Estimated by a model fitted to DFT

When Os(0001) on LaGaO3(010) (orthorhombic perovskite structure) is calculated with ML-estimated r2SCAN+rVV10 (remark: this method failed a lab check: a work of adhesion's change between two substrates), the work of separation is 2.44 J/m².
When Pd5B2(100) deposited on SiGe(110) is calculated with ML-estimated r2SCAN+rVV10 (remark: this method failed a lab check: work of separation), the work of separation is 2.77 J/m².
We ran ML-estimated r2SCAN+rVV10 on Ni(111) deposited on CuAl2(110) and found that its work of separation is 4.17 J/m².
We ran ML-estimated r2SCAN+rVV10 on β-MoTe2(001) deposited on Au(110) and found that its work of separation is 1 J/m².
When LaCuO2(01-12) deposited on tetragonal GeO2(100) is calculated with ML-estimated r2SCAN+rVV10, the work of separation is 0.57 J/m².
We ran ML-estimated r2SCAN+rVV10 on Pm-3m PdCu3(100) on F-43m ZnTe(110) (remark: this method failed a lab check: work of separation) and found that its work of separation is 1.38 J/m².
When Pm-3m SrMg(110) on P4/mbm Ta3B2(111) is calculated with ML-estimated r2SCAN+rVV10, the work of separation is 2.44 J/m².
When Ti(10-10) deposited on Zr(0001) is calculated with ML-estimated r2SCAN+rVV10, the work of separation is 3.91 J/m².
We ran ML-estimated r2SCAN+rVV10 on MoB2(10-14) deposited on LaSeF(10-12) (remark: this method failed a lab check: work of separation) and found that its work of separation is 1.24 J/m².
We ran ML-estimated r2SCAN+rVV10 on ZrH2(101) deposited on Ti3AlN(100) and found that its work of separation is 2.56 J/m².
When V(100) deposited on TlInSe2(211) is calculated with ML-estimated r2SCAN+rVV10 (remark: this method failed a lab check: work of separation), the work of separation is 2.66 J/m².
We ran ML-estimated r2SCAN+rVV10 on Pt(100) deposited on ScRh3(110) and found that its work of separation is 4.74 J/m².
We ran ML-estimated r2SCAN+rVV10 on NbRu(110) deposited on CsN3(101) (remark: this method failed a lab check: work of separation) and found that its work of separation is 1.21 J/m².
We ran ML-estimated r2SCAN+rVV10 on ScTe(10-10) deposited on Ga2Te5(100) (remark: this method failed a lab check: work of separation) and found that its work of separation is 0.29 J/m².
We ran ML-estimated r2SCAN+rVV10 on P63/mmc Mg(10-10) on Fm-3m ZrN(100) and found that its work of separation is 1.39 J/m².
We ran ML-estimated r2SCAN+rVV10 on ZrC(100) deposited on YB2(10-11) and found that its work of separation is 2.15 J/m².
When P-3m1 PtS2(0001) on Pnma Cd2GeAs4(100) is calculated with ML-estimated r2SCAN+rVV10, the work of separation is 0.45 J/m².
We ran ML-estimated r2SCAN+rVV10 on TaB2(10-12) deposited on wurtzite CuI(10-10) (remark: this method failed a lab check: work of separation) and found that its work of separation is 1.52 J/m².
We ran ML-estimated r2SCAN+rVV10 on Ni3Se2(11-20) deposited on MnSb(10-10) and found that its work of separation is 2.28 J/m².
We ran ML-estimated r2SCAN+rVV10 on P4/mmm SrNb4O6(001) on Fm-3m HoAs(100) and found that its work of separation is 1.64 J/m².
We ran ML-estimated r2SCAN+rVV10 on P-62m TaN(11-20) on Ima2 Ca2Ga2O5(010) (remark: this method failed a lab check: work of separation) and found that its work of separation is 1.7 J/m².
When monoclinic HfO2(10-1) deposited on Ba2HfS4(001) is calculated with ML-estimated r2SCAN+rVV10, the work of separation is 1.05 J/m².
We ran ML-estimated r2SCAN+rVV10 on FeRh(110) deposited on Po(100) and found that its work of separation is 1.76 J/m².
When BeAl2O4(101) (olivine type) covered by Mo(110) is calculated with ML-estimated r2SCAN+rVV10 (remark: this method failed a lab check: a work of adhesion's change between two substrates), the work of separation is 2.04 J/m².